These calculated values have been blurred a little, so none is exact

Crystal & Symmetry & Case & Theory & Remark & Result \\
\hline
monoclinic HfO$_{2}$ & P2$_{1}$/c & Y–F complex (Y$_{\mathrm{Hf}}$–F$_{\mathrm{i}}$) & approximate HSE06 & the host may rearrange around Y_Hf–F_i(-1); Y_Hf–F_i can rearrange into a lower defect; the host may rearrange around F_i(0); F_i can rearrange into a lower defect & binding energy of the complex ((Y$_{\mathrm{Hf}}$-F$_{\mathrm{i}}$)$^{-1}$ formed from Y$_{\mathrm{Hf}}^{-1}$ + F$_{\mathrm{i}}^{0}$, positive = bound) 0.97 eV \\
GaP & - & N–vacancy complex (N$_{\mathrm{P}}$–v$_{\mathrm{P}}$) & approximate HSE06 & N_P–v_P can rearrange into a lower defect & transition level (+1/-1) above E$_{v}$ 1.06 eV \\
Ge & - & Bi–Bi complex (Bi$_{\mathrm{Ge}}$–Bi$_{\mathrm{Ge}}$) & approximate HSE06 & - & binding energy of the complex (n-type limit, E$_{F}$ = E$_{c}$, positive = bound) -0.19 eV \\
h-BN & P63/mmc & Al on B's site next to a vacancy of N & approximate HSE06 & Al_B–v_N(-1) has rearranged away from the named sites & acceptor level (0/-1) above E$_{v}$ 4.06 eV \\
4H-SiC & P6$_{3}$mc & O–Ti complex (O$_{\mathrm{C}}$–Ti$_{\mathrm{Si}}$) & approximate HSE06 & - & binding energy of the complex ((O$_{\mathrm{C}}$-Ti$_{\mathrm{Si}}$)$^{0}$ formed from O$_{\mathrm{C}}^{0}$ + Ti$_{\mathrm{Si}}^{0}$, positive = bound) 1.49 eV \\
beta-Si$_{3}$N$_{4}$ & - & O–O complex (O$_{\mathrm{N}}$–O$_{\mathrm{N}}$) & approximate HSE06 & the host may rearrange around O_N–O_N(-2); some electrons of O_N–O_N(-3) may be the host's own & triple acceptor level (-2/-3) above E$_{v}$ 5.1 eV \\
HfZrO4 & Pc & F on O's site next to F on O's site, an ordered alloy & approximate HSE06 & - & binding energy of the complex (neutral defects, positive = bound) 0.36 eV \\
fluorite-type CoSi$_{2}$ & Fm-3m & migration of the Pd$_{\mathrm{Co}}$–v$_{\mathrm{Co}}$ pair & approximate r2SCAN & - & migration barrier for 3D diffusion 2.5 eV \\
fluorite CaF$_{2}$ & - & Y–Y complex (Y$_{\mathrm{Ca}}$–Y$_{\mathrm{Ca}}$) & approximate HSE06 & the host may rearrange around Y_Ca–Y_Ca(0); the host may rearrange around Y_Ca(-1) & binding energy of the complex ((Y$_{\mathrm{Ca}}$-Y$_{\mathrm{Ca}}$)$^{0}$ formed from Y$_{\mathrm{Ca}}^{-1}$ + Y$_{\mathrm{Ca}}^{+1}$, positive = bound) 0.79 eV \\
rhombohedral LaAlO$_{3}$ & R-3c & interstitial Fe (Fe$_{\mathrm{i}}$) diffusion, q=+3, unpaired electrons: 3 & approximate r2SCAN & - & ΔE$_{m}$ ([1 2 -1] direction) 2.04 eV \\
bixbyite Y$_{2}$O$_{3}$ & Ia-3 & interstitial In (In$_{\mathrm{i}}$) diffusion, q=+1 & approximate r2SCAN & - & migration barrier for 3D diffusion 1.19 eV \\
monoclinic ZrO2 & P21/c & C on O's site next to interstitial F & approximate HSE06 & C_O–F_i(0) can rearrange into a lower defect; the host may rearrange around C_O–F_i(0); C_O–F_i can rearrange into a lower defect; the host may rearrange around F_i(0); F_i can rearrange into a lower defect & binding energy of the complex (neutral defects, positive = bound) 3.37 eV \\
alpha-Al$_{2}$O$_{3}$ & - & Y–vacancy complex (Y$_{\mathrm{Al}}$–v$_{\mathrm{Al}}$) & approximate HSE06 & Y_Al–v_Al(+1) can rearrange into a lower defect; the host may rearrange around Y_Al–v_Al(+1); Y_Al–v_Al can rearrange into a lower defect; the host may rearrange around v_Al(+1); v_Al can rearrange into a lower defect & binding energy of the complex ((Y$_{\mathrm{Al}}$-v$_{\mathrm{Al}}$)$^{+1}$ formed from Y$_{\mathrm{Al}}^{0}$ + v$_{\mathrm{Al}}^{+1}$, positive = bound) 0.7 eV \\
SnO2 & P42/mnm & Si migration by the interstitial mechanism, rutile, charge +4 & approximate r2SCAN & In r2SCAN a form with the displaced host atom further from the guest, or the host further rearranged, lies up to 0.2 eV below the lowest compact form & ΔE$_{m}$ ([0 0 1] direction) 0.06 eV \\
C & Fd-3m & B on C's site next to Sn on C's site & approximate HSE06 & - & binding energy of the complex (neutral defects, positive = bound) 1.16 eV \\
Cu2O & Pn-3m & K migration by the interstitial mechanism, cuprite, charge +1 & approximate r2SCAN & - & migration barrier for 3D diffusion 0.08 eV \\